Surrogate-model predictions

formula & functional & work of separation [J/m²] \\
\hline
B2 VTc (111)/hexagonal niobium nitride (10$\bar{1}$1) & ML-r2SCAN+rVV10 & 4.77 \\